Estimated by a model fitted to DFT

* wurtzite GaN, Ga-site Fe with an adjacent Ga vacancy in the -2 charge state: ML-r2SCAN migration energy 2.22 eV
* wurtzite AlN, Ga_N-V_N pair with charge -1: estimated HSE06 activation energy for migration 4.67 eV
* GaP, vacancy-mediated La_Ga (V_Ga partner) in the -3 charge state, zinc-blende: surrogate r2SCAN rate-limiting migration barrier 2.44 eV
* tetragonal ZrO2, interstitial Ni carrying total charge 0: ML-r2SCAN energy barrier for diffusion (excluding formation) 1.31 eV
* TaN, Mn on N moving with a neighbouring V_N, WC-type: ML-estimated r2SCAN migration barrier 4.59 eV
* Si3N4 (P63/m), vanadium migration by the interstitial mechanism, β-phase, charge +1: ML-estimated r²SCAN migration barrier 0.65 eV
* CaF2, Cr(i)(+3), fluorite-type: ML-estimated HSE06 migration enthalpy 2.32 eV
* GeO2 (P3121), migration of interstitial tungsten, α-quartz, charge +1: ML-predicted r2SCAN migration energy 1.06 eV
* AlAs (F-43m), C hopping via vacancies, zinc-blende, on As's site, paired with a vacancy of As, charge +2: ML-estimated HSE06 migration barrier 2.39 eV
* BeO (P63mc), Y migration by the interstitial mechanism, wurtzite, charge +3: ML-predicted r2SCAN kinetic barrier to long-range diffusion 2.23 eV
* SiC (P63mc), Mo in interstitial configuration [+2], 4H: ML-estimated r2SCAN long-range migration barrier 3.07 eV
* CdTe (F-43m), Cr migration by the interstitial mechanism, zinc-blende, charge 0: ML-predicted HSE06 hopping barrier for long-range diffusion 0.54 eV